Machine-learning estimates, not calculations

Within ML-predicted r2SCAN+rVV10, tetragonal TiAl3(001) on top of cubic Mg2Ge(110) (remark: this method failed a lab check: work of separation) is found to have a work of separation of 1.96 J/m². Within ML-predicted r2SCAN+rVV10, Fm-3m Au(100) on P4/nmm AgLaOS(102) (remark: this method failed a lab check: work of separation) is found to have a work of separation of 1.25 J/m². tetragonal BAsO4(100) on top of tetragonal K2PtCl4(001) was studied in ML-predicted r2SCAN+rVV10, where its work of separation equals 0.27 J/m². tetragonal SnO(001) on top of orthorhombic Ta3I7(001) was studied in ML-predicted r2SCAN+rVV10, where its work of separation equals 0.2 J/m². Within ML-predicted r2SCAN+rVV10, hexagonal Ti2AlC(0001) on top of hexagonal TaB2(10-11) is found to have a work of separation of 4.62 J/m². Within ML-predicted r2SCAN+rVV10, antiperovskite K3AuO(100) on top of sillenite Bi12GeO20(100) is found to have a work of separation of 0.95 J/m². CsCl-type PrCd(100) on top of cubic CoAl2O4(100) was studied in ML-predicted r2SCAN+rVV10 (remark: this method failed a lab check: work of separation), where its work of separation equals 3.36 J/m². tetragonal Ta4N5(100) on top of chalcopyrite CuInTe2(001) was studied in ML-predicted r2SCAN+rVV10 (remark: this method failed a lab check: work of separation), where its work of separation equals 1.66 J/m². tetragonal BaO2(001) on top of orthorhombic SrCO3(101) was studied in ML-predicted r2SCAN+rVV10, where its work of separation equals 0.46 J/m². Within ML-predicted r2SCAN+rVV10, Pmmn CuTe(001) on Pm-3m PdCu3(111) is found to have a work of separation of 1.21 J/m². Fm-3m ScSe(100) on I4/mmm NbGa3(112) was studied in ML-predicted r2SCAN+rVV10, where its work of separation equals 1.48 J/m². tetragonal TaAs(103) on top of cubic YZn(100) was studied in ML-predicted r2SCAN+rVV10, where its work of separation equals 2.79 J/m². cubic Pd3Sn(111) on top of cubic YPd3(111) was studied in ML-predicted r2SCAN+rVV10, where its work of separation equals 3.37 J/m². P21/m Pt6Si5(001) on F-43m BAs(110) was studied in ML-predicted r2SCAN+rVV10 (remark: this method failed a lab check: work of separation), where its work of separation equals 2.31 J/m². Within ML-predicted r2SCAN+rVV10, Fm-3m Ca(100) on I4/mcm Cr5B3(101) is found to have a work of separation of 2.62 J/m². Pd(111) on N-terminated tungsten carbide-type TaN(10−12) was studied in ML-predicted r2SCAN+rVV10 (remark: this method has passed no lab check, and failed one on pairs that react), where its work of separation equals 2.41 J/m². orthorhombic ZrTe5(010) on top of monoclinic Ni3Sn4(20-1) was studied in ML-predicted r2SCAN+rVV10, where its work of separation equals 0.85 J/m². Within ML-predicted r2SCAN+rVV10, tetragonal Ni2B(101) on top of orthorhombic Sr2PdO3(001) (remark: this method failed a lab check: work of separation) is found to have a work of separation of 1.42 J/m². C2/m TiO(20-1) on R-3m PtCoO2(01-12) was studied in ML-predicted r2SCAN+rVV10, where its work of separation equals 3.27 J/m². Within ML-predicted r2SCAN+rVV10, Pnma LaScO3(111) on R-3m KHoS2(10-14) is found to have a work of separation of 1.1 J/m². Ga(010) on HfN(110) was studied in ML-predicted r2SCAN+rVV10 (remark: this method has passed no lab check, and failed one on pairs that react), where its work of separation equals 2.59 J/m². Within ML-predicted r2SCAN+rVV10, fcc Th(100) on top of ferroelectric orthorhombic HfO2(110) (remark: this method failed a lab check: work of separation) is found to have a work of separation of 2.01 J/m². Within ML-predicted r2SCAN+rVV10, tetragonal TiSb2(110) on top of hexagonal Ti(10-10) is found to have a work of separation of 3.23 J/m². Within ML-predicted r2SCAN+rVV10, P-3m1 Ge2As2Te5(0001) on Fdd2 Ag2O3(010) is found to have a work of separation of 2.8 J/m². Within ML-predicted r2SCAN+rVV10, I41/amd Mo2N(001) on I4/mcm CuAl2(211) is found to have a work of separation of 2.81 J/m². Im-3m Fe(100) on Cmcm ScGe(111) was studied in ML-predicted r2SCAN+rVV10, where its work of separation equals 3.12 J/m². tetragonal TiAl3(001) on top of tetragonal LaCuOSe(102) was studied in ML-predicted r2SCAN+rVV10 (remark: this method failed a lab check: work of separation), where its work of separation equals 1.58 J/m². hexagonal Ti2InN(10-10) on top of trigonal Ti2O(10-10) was studied in ML-predicted r2SCAN+rVV10, where its work of separation equals 3.49 J/m². Within ML-predicted r2SCAN+rVV10, Pm-3m SrHg(111) on P6/mmm ZrB2(10-11) is found to have a work of separation of 1.81 J/m². Fd-3m YPt2(110) on Pm-3n V3Ge(110) was studied in ML-predicted r2SCAN+rVV10, where its work of separation equals 4.6 J/m². Within ML-predicted r2SCAN+rVV10, AgMg(110) on Ta2B(101) (remark: this method has passed no lab check, and failed one on pairs that react) is found to have a work of separation of 2.8 J/m². Im-3m W(100) on P-3m1 CaI2(0001) was studied in ML-predicted r2SCAN+rVV10 (remark: this method failed a lab check: work of separation), where its work of separation equals 0.5 J/m².